Surrogate-model predictions for materials that may not exist (not simulated directly)

ML-r²SCAN run on Ho2ScHfRe6Mo2 (P3m1, trigonal) (remark: 4f moments left out) finished: total magnetic moment per atom = 0.000 μB per atom
ML-r2SCAN+rVV10 run on TiBi8Pd2Rh (Pm, monoclinic) finished: total magnetic moment per atom = 0.000 μB per atom
ML-r²SCAN run on MnCo5Si2NiS11 (Cmm2, orthorhombic) finished: total magnetic moment per atom = 0.003 μB per atom
ML-HSEsol run on Co2GaGe2N5 (Cmc2_1, orthorhombic) finished: total magnetic moment per atom = 0.000 μB per atom